According to ML-r²SCAN+U and HSE06, cubic rubidium strontium bromide Rb2SrBr6 (Fm-3m) has an optical refractive index of 1.71.
At the ML-r²SCAN level, orthorhombic AsBaMn2P (Cmcm) shows a saturation magnetization of 0.001 T.
At the ML-r²SCAN level, Sr2MgZr2C19 (P-3m1) shows a crystal binding energy relative to isolated atoms of 6.88 eV per atom.
According to ML-r²SCAN, rhombohedral intermetallic BaAlAg2Ga4 (R-3m) has an unscreened Drude ħω_p of 5.24 eV.
At the ML-r²SCAN+rVV10 level, the Pnma BaCO3(101)/I4/mmm CaO2(001) interface shows a dipole-induced potential shift at the interface of -0.52 eV.
At the ML-r²SCAN + SOC level, Cs2H2P2O7 (C2/c) shows a conduction-band spin splitting of 0.0 meV.
At the ML-r²SCAN+U level, Ca2FeO3 (Immm) (at 300 K) shows a median lifetime of heat-carrying phonons of 5.8 ps.
According to ML-r²SCAN, orthorhombic FeMn5Mo7Nb2Ti3 (Cmcm) has a ρ_calc of 8.27 g/cc.
At the ML-r²SCAN level, trigonal zinc molybdenum oxide Zn35MoO36 (P3m1) shows a logarithmic volume derivative of the magnetic moment of 0.08.
According to ML-r²SCAN + SOC, orthorhombic cesium yttrium magnesium selenide CsYMgSe3 (Cmcm) has a valence-band spin splitting of 0.00 meV.
At the ML-r²SCAN+rVV10 level, orthorhombic PTe3Y4 (Cmmm) shows a ρ × λ (best axis) of 22.8 ×10⁻¹⁶ Ω m².
According to ML-r²SCAN, triclinic Ag4Cl4GaI12K15 (P-1) has a single-crystal elastic constant C13 of 11 GPa.
According to ML-r²SCAN, hexagonal Ir2Ni4SbSc2 (P63/mmc) has a longitudinal elastic wave velocity (v_l) of 5.12 km/s.
At the ML-r²SCAN+rVV10 level, trigonal calcium bismuth selenide Ca2Bi2Se5 (P-3m1) shows a single-crystal elastic constant C11 of 87 GPa.
At the ML-r²SCAN, against HSE06's band edges level, substitutional B on the C site in monoclinic C17H20Br2O (P21) shows an ionization energy of the deepest defect level, measured from the nearer band edge of 1.92 eV.
At the ML-r²SCAN level, La2MgAg4Ga3 (P-4m2) shows an imaginary dielectric function ε_2 (interband only) at 0.75 eV of 47.1.